Estimated by a model fitted to DFT

| Formula | Space group | Case | Method | Result |
|---|---|---|---|---|
| aluminium nitride (AlN) | - | complex formed by Y on the Al site and Re on the Al site | ML-predicted HSE06 | complex binding energy (energy released on pairing) for neutral pair from neutral constituents 0.28 eV |
| 4H-SiC | P63mc | Te on C's site next to vanadium (V, which isn't a vacancy) on Si's site | ML-predicted HSE06 | complex binding energy (energy released on pairing) for (Te(C)–vanadium(Si))^0 formed from Te(C)^1+ + vanadium(Si)^1- 1.76 eV |
| theta-aluminum(III) oxide | C2/m | complex formed by C on the O site and Br on the O site | ML-predicted HSE06 | complex binding energy (energy released on pairing) for (Br(O)–C(O))^5+ formed from Br(O)^1+ + C(O)^4+ -1.17 eV |
| zinc-blende GaP | F-43m | F on P's site next to Mg on Ga's site | surrogate HSE06 | complex binding energy (energy released on pairing) for Fermi energy at mid-gap 1.51 eV |